Estimated by a model fitted to DFT

ML-estimated r2SCAN+rVV10 predicts that an orthorhombic FeAl$_{3}$Si$_{2}$ (110)/cubic Ir (111) junction has a work of separation per unit area of 4.54 J/m².

ML-estimated r2SCAN+rVV10 predicts that a tetragonal MgH$_{2}$ (100)/trigonal BaMg$_{2}$As$_{2}$ (10$\bar{1}$1) junction has a work of separation per unit area of 0.51 J/m².

ML-estimated r2SCAN+rVV10 gives a film of Ce (111) on WO$_{3}$ (001) (remark: this method failed a lab check: a work of adhesion's change between two substrates) an interface separation energy of 3.08 J/m².

ML-estimated r2SCAN+rVV10 gives I-4 Ni3P(110) on Fm-3m Li3Sb(100) (remark: this method failed a lab check: work of separation) a work of separation per unit area of 1.49 J/m².

ML-estimated r2SCAN+rVV10 gives a cubic Ir (110)/monoclinic MoO$_{2}$ (10$\bar{1}$) junction a work of separation per unit area of 2.91 J/m².

ML-estimated r2SCAN+rVV10 gives an orthorhombic YSi (111)/cubic ZrN (100) junction a work of separation per unit area of 1.45 J/m².

ML-estimated r2SCAN+rVV10 predicts that a monoclinic SrBi$_{2}$O$_{4}$ (100)/L-Mg$_{2}$NF (001) junction has a work of separation per unit area of 0.51 J/m².

ML-estimated r2SCAN+rVV10 predicts that a cubic ThN (100)/cubic BaF$_{2}$ (110) junction (remark: this method failed a lab check: work of separation) has a work of separation per unit area of 0.72 J/m².

ML-estimated r2SCAN+rVV10 gives a tetragonal Mn$_{2}$Au (001)/tetragonal Nb$_{4}$O$_{5}$ (100) junction a work of separation per unit area of 3.21 J/m².

ML-estimated r2SCAN+rVV10 gives C2 Ni5Ge3(110) on P63/mmc Zr(10-11) a work of separation per unit area of 4.21 J/m².

ML-estimated r2SCAN+rVV10 gives Pnnm InS(010) on P6322 BaAl2O4(0001) a work of separation per unit area of 1.11 J/m².

ML-estimated r2SCAN+rVV10 gives a hexagonal LaCu$_{2}$ (0001)/C49 ZrSi$_{2}$ (010) junction a work of separation per unit area of 3.27 J/m².

ML-estimated r2SCAN+rVV10 gives a cubic NbO (100)/cubic YB$_{6}$ (111) junction a work of separation per unit area of 2.86 J/m².

ML-estimated r2SCAN+rVV10 gives an antifluorite Na$_{2}$Te (110)/tetragonal InGaP$_{2}$ (100) [zincblende (110)] junction a work of separation per unit area of 0.54 J/m².

ML-estimated r2SCAN+rVV10 predicts that Pmn21 Ag3AsS4(010) on F-43m AlP(111)B has a work of separation per unit area of 1.59 J/m².

ML-estimated r2SCAN+rVV10 gives a FeB-type ZrGe (110)/cubic AlP (110) junction (remark: this method failed a lab check: work of separation) a work of separation per unit area of 1.48 J/m².

ML-estimated r2SCAN+rVV10 predicts that a tetragonal CuGaS$_{2}$ (101)/hexagonal MoS$_{2}$ (0001) junction has a work of separation per unit area of 0.27 J/m².

ML-estimated r2SCAN+rVV10 predicts that a cubic Co$_{2}$MnSi (111)/face-centered cubic Ag (111) junction has a work of separation per unit area of 2.66 J/m².

ML-estimated r2SCAN+rVV10 gives Fm-3m PrH2(110) on Fm-3m YH2(111) a work of separation per unit area of 0.92 J/m².

ML-estimated r2SCAN+rVV10 gives a cubic PdCu$_{3}$ (100)/rock-salt NiO (100) junction (remark: this method failed a lab check: work of separation) a work of separation per unit area of 1.35 J/m².

ML-estimated r2SCAN+rVV10 predicts that P63/mmc CrSb(10-10) on P4/nmm SnO(001) (remark: this method failed a lab check: work of separation) has a work of separation per unit area of 0.36 J/m².

ML-estimated r2SCAN+rVV10 predicts that a film of Na (110) on BaWO$_{4}$ (101) (remark: this method failed a lab check: a work of adhesion's change between two substrates) has an interface separation energy of 0.52 J/m².

ML-estimated r2SCAN+rVV10 predicts that a rhombohedral MgPSe$_{3}$ (0001)/6H SiC (0001)B junction has a work of separation per unit area of 0.68 J/m².

ML-estimated r2SCAN+rVV10 predicts that a film of Pt (111) on TaSi$_{2}$ (0001) (remark: this method has passed no lab check, and failed one on pairs that react) has an interface separation energy of 4.52 J/m².